According to ML-DFT (r2SCAN), SbYbSn2O8 in P3m1 has an estimated min. direct gap of 0.77 eV.